Estimated by a model fitted to DFT

At the surrogate r2SCAN+rVV10 level, Pm-3m CoGa(110) on I-42d AgInTe2(110) (remark: this method failed a lab check: work of separation) shows a work of separation per unit area of 1.12 J m-2.
At the surrogate r2SCAN+rVV10 level, tetragonal Ta2Si(101)/rhombohedral RbLuO2(10-14) (remark: this method failed a lab check: work of separation) shows a work of separation per unit area of 1.02 J m-2.
At the surrogate r2SCAN+rVV10 level, rhombohedral Ba3As2O8(0001)/rhombohedral MgB9N(0001) shows a work of separation per unit area of 0.79 J m-2.
According to surrogate r2SCAN+rVV10, NiAs-type RhTe(10-10)/α-Mg3Sb2(0001) (remark: this method failed a lab check: work of separation) has a work of separation per unit area of 0.78 J m-2.
At the surrogate r2SCAN+rVV10 level, Fm-3m TiN(100) on I4/mmm MoSi2(101) shows a work of separation per unit area of 1.71 J m-2.
According to surrogate r2SCAN+rVV10, I4/mcm Ta2Ni(211) on Pnma NiSi(111) has a work of separation per unit area of 4.86 J m-2.
At the surrogate r2SCAN+rVV10 level, NaTl-type LiGa(110)/chalcopyrite AgGaTe2(103) (remark: this method failed a lab check: work of separation) shows a work of separation per unit area of 1.2 J m-2.
At the surrogate r2SCAN+rVV10 level, trigonal Co2AlSi2(01-11)/antifluorite K2Te(111) (remark: this method failed a lab check: work of separation) shows a work of separation per unit area of 0.44 J m-2.
According to surrogate r2SCAN+rVV10, hexagonal Tm(10-10)/rock-salt ThSe(100) has a work of separation per unit area of 1.6 J m-2.
According to surrogate r2SCAN+rVV10, orthorhombic CoB(001)/AlB2-type YSi2(10-11) has a work of separation per unit area of 3.5 J m-2.
According to surrogate r2SCAN+rVV10, I4/mmm VNi3(001) on P213 PdGa(100) has a work of separation per unit area of 3.87 J m-2.
At the surrogate r2SCAN+rVV10 level, C15 NdPt2(111)/hexagonal WC(10-10) shows a work of separation per unit area of 3.72 J m-2.
At the surrogate r2SCAN+rVV10 level, hexagonal VP(10-10)/cubic YP(100) shows a work of separation per unit area of 0.9 J m-2.
According to surrogate r2SCAN+rVV10, I41md NbAs(001) on R-3m RbSmSe2(10-11) (remark: this method failed a lab check: work of separation) has a work of separation per unit area of 1.27 J m-2.
According to surrogate r2SCAN+rVV10, I4/mmm Mn2Au(001) on Fm-3m Ir(110) has a work of separation per unit area of 5.08 J m-2.
According to surrogate r2SCAN+rVV10, orthorhombic La2TiO5(100)/tetragonal CsAgO(110) has a work of separation per unit area of 0.87 J m-2.
At the surrogate r2SCAN+rVV10 level, β-ThCl4(100)/rhombohedral Bi2Te3(0001) shows a work of separation per unit area of 0.16 J m-2.
According to surrogate r2SCAN+rVV10, P-3m1 Ta2C(0001) on Fm-3m SnF3(111) (remark: this method failed a lab check: work of separation) has a work of separation per unit area of 1.71 J m-2.
According to surrogate r2SCAN+rVV10, tetragonal Mn2Au(110)/cubic Ir(111) has a work of separation per unit area of 4.43 J m-2.
At the surrogate r2SCAN+rVV10 level, fcc Au(111)/orthorhombic BaPd(010) shows a work of separation per unit area of 1.65 J m-2.
According to surrogate r2SCAN+rVV10, cubic FeRh(110)/cubic Ti2C(110) has a work of separation per unit area of 3.77 J m-2.
At the surrogate r2SCAN+rVV10 level, the interface between Ca(001) and LaScO3(100) (orthorhombic perovskite structure) (remark: this method failed a lab check: a work of adhesion's change between two substrates) shows an interface separation energy of 1.06 J m-2.
According to surrogate r2SCAN+rVV10, the interface between Rh(111) and NiGe(111) (MnP structure) (remark: this method has passed no lab check, and failed one on pairs that react) has an interface separation energy of 3.91 J m-2.
At the surrogate r2SCAN+rVV10 level, orthorhombic Ir2Si(010)/hexagonal Mg(10-10) shows a work of separation per unit area of 3.11 J m-2.